Surrogate-model predictions for known or invented materials (not calculations):

[ML-HSE06 with spin–orbit coupling] interface of GaAs with In0.25Al0.75As0.6875Sb0.3125 (substrate: GaAs(001)) (remark: this method failed a lab check): hole barrier from the first layer into the second = -0.3 eV
[ML-HSE06 with spin–orbit coupling] interface of Ga0.25In0.75As with Al0.375In0.625As (substrate: InP(001)) (remark: this method failed a lab check): hole barrier from the first layer into the second = 0.2 eV